Within ML-DFT-r2SCAN, Hf5Ru6Sn [Immm] is found to have a modulus of elasticity in shear of 113 GPa. Within ML-DFT-r2SCAN, Pd5GaTe [P63/mmc] is found to have a bulk modulus B of 146 GPa. Within ML-DFT-r2SCAN, Tc2GaO6 [C2/c] is found to have a bulk modulus B of 199 GPa. ordered Ca3Al0.5In0.5P [P-3m1] was studied in ML-DFT-r2SCAN, where its bulk modulus B equals 34.2 GPa. glassy S47As31Ge22 was studied in ML-DFT-HSE06 (remark: a learned potential made the glass), where its estimated E_gap (excl. tail states) equals 2.34 eV. Within ML-r2SCAN+rVV10, glassy Nb2O5-TiO2-HfO2 (molar ratio 39.9:32.2:28) (remark: a learned potential made the glass) is found to have a Young's modulus of elasticity of 91 GPa. Within ML-DFT-r2SCAN, a dilute Ag solute in niobium [Im-3m] is found to have a solution energy E_sol (elemental solute reference) of 0.70 eV. Within ML-HSE06 with spin–orbit coupling, the interface of GaAs with Al0.125Ga0.875As0.375Sb0.625, pseudomorphic on In0.5Al0.5As(001) (remark: this method failed a lab check) is found to have an Ev(GaAs) - Ev(Al0.125Ga0.875As0.375Sb0.625) of -0.30 eV. LaMgSc7S4 [I4/m] was studied in ML-DFT-r2SCAN, where its estimated energy gap equals 0.00 eV. A neutral V_Mn center in LuMn2AlO4 [P3] (Mn-rich conditions) was studied in ML-r2SCAN+U, where its defect formation enthalpy ΔHf equals 1.02 eV. Nd5AgS4 [I4/m] was studied in ML-DFT-r2SCAN, where its bulk modulus B equals 80 GPa. TbInZrS5 [Fdd2] was studied in ML-DFT-HSE06, where its high-frequency dielectric constant ε∞ equals 6.53. Within ML-DFT-r2SCAN, a NaAl5P4Te2(114) slab [I-4m2] is found to have a valence band maximum below the vacuum level of 5.03 eV. ScIr on top of β-Ga2O3 (-201) was studied in ML-DFT-r2SCAN, where its specific interfacial energy equals -1.64 J m⁻². Within ML-DFT-r2SCAN, a Co2Al(112) slab [I4/mmm] is found to have an E_surf of 2.37 J m⁻². Sm2O2S (0001) [P-3m1] with a W2B (101) [I4/mcm] overlayer was studied in ML-r2SCAN+rVV10 with HSE06 band edges (remark: this method failed a lab check; 4f levels left out), where its Schottky barrier to the conduction band equals 1.15 eV. TaSi2 on top of ZnO (10-10) was studied in ML-r2SCAN with HSE06 band edges (remark: this method failed a lab check), where its Schottky barrier to the conduction band equals -0.16 eV. K6Mg4Hg5Te9 [P21] was studied in an ML model of an optimally tuned hybrid with spin-orbit coupling, where its estimated energy gap equals 1.97 eV. Within ML-DFT-r2SCAN, Li2LaCdAgO4 [Pc] is found to have a r2SCAN-BTE orientationally averaged lattice thermal conductivity at 300 K in the isotopically pure limit of 2.53 W/(m·K). Within ML-r2SCAN+rVV10, Sb (0001) in contact with Sr-terminated orthorhombic perovskite-type SrHfO3 (010) (remark: this method failed a lab check) is found to have a work of separation of 0.36 J m⁻². A neutral V_O center in Li2Ni2Ge2O7 [C2/m] (O-rich conditions) was studied in ML-r2SCAN+U, where its defect formation enthalpy ΔHf equals 4.61 eV. Within ML-HSE06 with spin–orbit coupling, the interface of Ge0.5625Si0.4375 with Ge0.28125Si0.71875, pseudomorphic on Si(001) (remark: this method failed a lab check) is found to have an Ec(Si0.71875Ge0.28125) - Ec(Si0.4375Ge0.5625) of -0.11 eV. Within ML-r2SCAN+U, Cu2CdPtO4 [Cmmm] is found to have a bulk modulus B of 157 GPa. RbCa4B3N6 [Im-3m] was studied in ML-DFT-HSE06, where its estimated energy gap equals 3.45 eV. Within ML-DFT-r2SCAN, the (10-12) surface of La2Be2GeSi [P-6m2] is found to have a ΔE_F* (r2SCAN) of -3.02 eV. Within ML-DFT-r2SCAN, Ag7Fe13 [P-3m1] is found to have a bulk modulus B of 129 GPa. Within ML-DFT-r2SCAN, amorphous Zr44Ni31B18Ir7 (remark: a learned potential made the glass) is found to have a ρ of 7.98 g/cm³. Sr (001) in contact with Hf-terminated aluminium diboride-type HfB2 (0001) was studied in ML-r2SCAN+rVV10 (remark: this method failed a lab check), where its work of separation equals 1.71 J m⁻². LiSmHoOsO6 [P21/c] was studied in ML-DFT-r2SCAN, where its ε_elec from r2SCAN equals 5.22. Within ML-DFT-HSE06, Cs5Ce3S8 [R-3m] is found to have an estimated energy gap of 0.00 eV. Within ML-r2SCAN+rVV10, glassy B66Si34 (2.318 g/cc) (remark: a learned potential made the glass) is found to have a Young's modulus of elasticity of 187 GPa. Within ML-DFT-r2SCAN, CaMgZrTiN4 [Cmcm] is found to have a hole effective mass of 0.64 m_e.